Estimated by a model fitted to DFT

formula  functional  work of interfacial separation [J/m2]
calcium fluoride (110) with a potassium auride oxide (110) overlayer  estimated r²SCAN+rVV10  0.43